Estimates, from a fitted model

Table. ML-estimated bulk modulus [GPa].
Li2N3Rh: 108
Sc₅Pt₄: 139
ZnSr₂O₄: 103
Sr(BrO₃)₂: 31.9
TiGeO₄: 215
Tb₂Si₄CN₆ [No. 14]: 158
Ca₄Ge₄Ni₂SiO₁₆: 104
Be₂GeS₄ [No. 148]: 71
Sr3TiSi2O9: 109
MnCoIrRu: 223
Ta3Br8: 21.5
Na₂Pd₃Cl₈: 19.3
CeCu₁.₂Pd₀.₈Si₂: 116
Rb₄Tl₂Te₃Cl₁₈: 14.9
PrB₁₂: 213
GaB₇: 170
GaSbS₃: 26.4
Ag₀.₈Hg₀.₂: 92
Ir₀.₇₄Re₀.₂₆: 362
CeCo₂Ge₃MgNi: 109
Tl₂SnO₂: 23.6
Ta₀.₁W₀.₉B: 358
ordered Sr₀.₂₅Ca₀.₇₅O: 107
Cs₂CoSe₂: 18.7